Output of a DFT surrogate for possibly hypothetical materials (not first-principles results):

With ML-DFT (r2SCAN), we obtain for a-Co40S50Zr10 (remark: a learned potential made the glass) a static dielectric constant of 16.7.
With ML-DFT (r2SCAN), we obtain for a-SiO2-La2O3-Al2O3 (molar ratio 70.1:18.8:11) (remark: a learned potential made the glass) a static dielectric constant of 10.0.
With ML-DFT (r2SCAN), we obtain for amorphous hafnium scandium strontium oxynitride (Sc/(Hf+Sc+Sr) = 0.15, Sr/(Hf+Sc+Sr) = 0.11, N/(N+O) = 0.18) (remark: a learned potential made the glass) a static dielectric constant of 19.8.
Calculations on a-Ta2O5-ZrO2-Al2O3-SiO2 (molar ratio 23.8:40.6:16.1:19.6) with ML-DFT (r2SCAN) (remark: a learned potential made the glass) yield a static dielectric constant of 14.2.
Calculations on amorphous Ag19Sb54Se27 with ML-DFT (r2SCAN) (remark: a learned potential made the glass) yield a static dielectric constant of 35.9.
With ML-DFT (r2SCAN), we obtain for a-Te42Ge23S23Ag12 (remark: a learned potential made the glass) a static dielectric constant of 22.4.
With ML-DFT (r2SCAN), we obtain for amorphous Si72W20Y8 oxynitride with 50% N (remark: a learned potential made the glass) a static dielectric constant of 9.2.
With ML-DFT (r2SCAN), we obtain for a-Hf0.39Al0.36Si0.25O0.63N0.8 (remark: a learned potential made the glass) a static dielectric constant of 14.6.